Machine-learned estimates follow: all values approximate what the named method would give, and none is a calculation or measurement. Some random noise has been added.

Within the ML-predicted DFT (r2SCAN) approximation, the segregation energy per dopant atom for one chlorine atom in an interstitial position at the buried interface of WNi4-covered Si(001) (remark: an idealized interface) takes the value about -3.4 eV.
We consider the W(110)/C-terminated W2C(110) stack with 9.4 nitrogen atoms per square nanometre between the layers (remark: this method has passed no lab check, and failed one on pairs that react), for which the ML-predicted r2SCAN+rVV10 work of separation (relaxed, with the impurity staying on whichever surface gives the lower energy) is 2.3 J m-2.
If ML-predicted hybrid DFT (HSE06) is used for a complex of one vacancy and one Be and one B on adjoining lattice sites in diamond-cubic germanium, the resulting total binding energy (fully separated minus clustered, neutral charge states throughout) is 0.77 eV.
For the oxygen-silicon pair (Oᵢ–Si_{O}) in cubic yttria, ML-predicted hybrid DFT (HSE06) gives the binding energy (positive if they attract) (between neutral defects) as about 3.9 eV.
The ML-predicted DFT (r2SCAN) segregation energy (minimum dopant energy over interface sites minus its energy within the semiconductor) for the ScRh3 (relaxed from COD 2310176)/Si(110) heterointerface hosting a single oxygen interstitial (remark: an idealized interface) is -0.70 eV.
Using ML-predicted hybrid DFT (HSE06), we find that the binding energy (positive if they attract) (between neutral defects) for the molybdenum-beryllium pair (MoGa–BeGa) in zinc blende gallium(III) antimonide (F-43m) is 0.43 eV.
With the ML-predicted hybrid DFT (HSE06) functional, the interstitial-to-cluster binding energy for the sodium interstitial attached to a complex of one vacancy and three P on adjoining lattice sites in diamond cubic elemental silicon (remark: all defects neutral) works out to 3.1 eV.
The ML-predicted hybrid DFT (HSE06) result for the binding energy (neutral pair from neutral constituents, positive = bound) of a Li_In-Mnᵢ pair in zinc blende InP (F-43m, no. 216) is about 2.2 eV.
Entry for W(110) on baddeleyite-structured HfO2(-111) with a sheet density of 1.1e15 carbon atoms per cm² trapped beneath the film (remark: not checked against measurements): ML-predicted DFT (r2SCAN) work of separation (relaxed separated slabs minus the joined interface, per unit area, with the impurity on its preferred side) = about 0.8 J m-2.
If ML-predicted DFT (r2SCAN) is used for tin occupying one Si site at the buried interface of HfGe (FeB type)-covered Si(110) (remark: an idealized interface), the resulting segregation energy (negative when the best interface site is more stable than a site inside the semiconductor) is -0.7 eV.
